Surrogate-model predictions

Calculations on the complex formed by lutetium substituting for silicon and sodium substituting for silicon in β-Si3N4 with surrogate HSE06 yield a binding energy (positive = bound) for Lu_Si^+ + Na_Si^+ ⇌ (Lu_Si–Na_Si)^2+ of 1.21 eV.

Calculations on the complex formed by tungsten substituting for hafnium and tungsten substituting for hafnium in HfO2 (space group No. 29) with ML-HSE06 yield a binding energy (positive = bound) for W_Hf^0 + W_Hf^0 ⇌ (W_Hf–W_Hf)^0 of 0.23 eV.

With ML-HSE06, we obtain for Cl on As's site next to Si on As's site in CuAu-I ordered InGaAs2 (space group P-4m2) (an ordered alloy) a binding energy (positive = bound) for EF at midgap of 0.55 eV.

Calculations on the complex formed by lithium substituting for zinc and sodium substituting for indium in ZnGaInO4 (space group No. 10) (an ordered alloy) with ML-estimated HSE06 yield a binding energy (positive = bound) for EF at the VBM of 0.62 eV.

With surrogate HSE06, we obtain for Ge on Si's site next to Ru on C's site in 3C-SiC (space group F-43m) a binding energy (positive = bound) for Ge_Si^0 + Ru_C^3+ ⇌ (Ge_Si–Ru_C)^3+ of 0.14 eV.

Calculations on the complex formed by cadmium substituting for zirconium and an interstitial fluorine atom in monoclinic ZrO2 with ML-HSE06 yield a binding energy (positive = bound) for Cd_Zr^0 + F_i^+ ⇌ (Cd_Zr–F_i)^+ of 1.06 eV.

Calculations on the complex formed by calcium substituting for zirconium and yttrium substituting for hafnium in ordered Hf0.5Zr0.5O2 (space group No. 7) (an ordered alloy) with ML-predicted HSE06 yield a binding energy (positive = bound) for Ca_Zr^0 + Y_Hf^+ ⇌ (Ca_Zr–Y_Hf)^+ of 0.77 eV.

With surrogate HSE06, we obtain for Cu on Ga's site next to interstitial Mn in wurtzite GaN (space group P63mc) a binding energy (positive = bound) for Cu_Ga^- + Mn_i^+ ⇌ (Cu_Ga–Mn_i)^0 of 2.84 eV.

With ML-predicted HSE06, we obtain for the complex formed by molybdenum substituting for strontium and an interstitial chlorine atom in tetragonal TiSrO3 (space group No. 140) a binding energy (positive = bound) for Mo_Sr^2+ + Cl_i^0 ⇌ (Mo_Sr–Cl_i)^2+ of 0.44 eV.

With surrogate HSE06, we obtain for the complex formed by nitrogen substituting for silicon and an interstitial potassium atom in zinc-blende Si0.5Ge0.5 (space group No. 216) (an ordered alloy) a binding energy (positive = bound) for EF at the VBM of -0.06 eV.

Calculations on the complex formed by indium substituting for calcium and a fluorine vacancy in alpha-CaF2 with ML-HSE06 yield a binding energy (positive = bound) for In_Ca^+ + V_F^0 ⇌ (In_Ca–V_F)^+ of 1 eV.

Calculations on Ca on Mo's site next to interstitial F in 2H-MoS2 (space group P63/mmc) with ML-predicted HSE06 yield a binding energy (positive = bound) for Ca_Mo^- + F_i^- ⇌ (Ca_Mo–F_i)^2- of 0.41 eV.

Calculations on the complex formed by tungsten substituting for gallium and a gallium interstitial in β-Ga2O3 (space group No. 12) with ML-HSE06 yield a binding energy (positive = bound) for W_Ga^2+ + Ga_i^3+ ⇌ (W_Ga–Ga_i)^5+ of -1.75 eV.

Calculations on P on O's site next to interstitial Cu in alpha-Al2O3 (space group R-3c) with ML-predicted HSE06 yield a binding energy (positive = bound) for neutral defects of 5.37 eV.

Calculations on the complex formed by arsenic substituting for germanium and bromine substituting for oxygen in rutile GeO2 with surrogate HSE06 yield a binding energy (positive = bound) for neutral defects of 1.22 eV.

With estimated HSE06, we obtain for the complex formed by beryllium substituting for silicon and an interstitial sodium atom in α-quartz SiO2 (space group No. 154) a binding energy (positive = bound) for EF at the CBM of 0.87 eV.

With ML-estimated HSE06, we obtain for the complex formed by hafnium substituting for gallium and silicon substituting for gallium in GaAs a binding energy (positive = bound) for Hf_Ga^+ + Si_Ga^+ ⇌ (Hf_Ga–Si_Ga)^2+ of -0.27 eV.

Calculations on the complex formed by barium substituting for lanthanum and lithium substituting for lanthanum in A-type La2O3 with ML-estimated HSE06 yield a binding energy (positive = bound) for neutral defects of 1.04 eV.

With ML-predicted HSE06, we obtain for the complex formed by silicon on a lattice site and tellurium on a lattice site in Ge a binding energy (positive = bound) for neutral defects of -0.08 eV.

Calculations on the complex formed by boron on a lattice site and an interstitial lithium atom in Si with ML-predicted HSE06 yield a binding energy (positive = bound) for neutral defects of 1.48 eV.

Calculations on Na on Cu's site next to Sr on Cu's site in Cu2O (space group Pn-3m) with ML-predicted HSE06 yield a binding energy (positive = bound) for neutral defects of 0.19 eV.

Calculations on the complex formed by bismuth on a lattice site and tin on a lattice site in diamond (C) with surrogate HSE06 yield a binding energy (positive = bound) for EF at the VBM of -1.5 eV.

With ML-HSE06, we obtain for the complex formed by lithium substituting for aluminum and an interstitial carbon atom in AlN a binding energy (positive = bound) for EF at midgap of 2.26 eV.

Calculations on the complex formed by silicon substituting for oxygen and tellurium substituting for oxygen in bromellite (BeO) with ML-HSE06 yield a binding energy (positive = bound) for EF at the CBM of -0.08 eV.

Calculations on As on In's site next to Be on In's site in bixbyite In2O3 (space group Ia-3) with ML-estimated HSE06 yield a binding energy (positive = bound) for As_In^2+ + Be_In^- ⇌ (As_In–Be_In)^+ of 1.09 eV.

Calculations on As on O's site next to Sc on Ti's site in rutile TiO2 (space group P42/mnm) with estimated HSE06 yield a binding energy (positive = bound) for As_O^0 + Sc_Ti^- ⇌ (As_O–Sc_Ti)^- of 0.05 eV.

Calculations on the complex formed by titanium substituting for boron and an interstitial chlorine atom in zinc-blende BAs with surrogate HSE06 yield a binding energy (positive = bound) for neutral defects of 1.16 eV.

With ML-predicted HSE06, we obtain for N on O's site next to Sc on Zn's site in wurtzite ZnO (space group P63mc) a binding energy (positive = bound) for N_O^0 + Sc_Zn^+ ⇌ (N_O–Sc_Zn)^+ of 0.07 eV.

With ML-HSE06, we obtain for the complex formed by beryllium substituting for zirconium and tin substituting for zirconium in ZrSiO4 (space group No. 141) a binding energy (positive = bound) for Be_Zr^+ + Sn_Zr^+ ⇌ (Be_Zr–Sn_Zr)^2+ of 0.17 eV.

Calculations on the complex formed by silver substituting for boron and manganese substituting for boron in c-BN with surrogate HSE06 yield a binding energy (positive = bound) for neutral defects of 2.34 eV.

Calculations on a vacancy of Ga next to interstitial Cu in zinc-blende GaP (space group F-43m) with ML-estimated HSE06 yield a binding energy (positive = bound) for EF at the CBM of 1.82 eV.

With ML-HSE06, we obtain for the complex formed by niobium substituting for yttrium and zinc substituting for yttrium in bixbyite Y2O3 a binding energy (positive = bound) for EF at the CBM of 0.48 eV.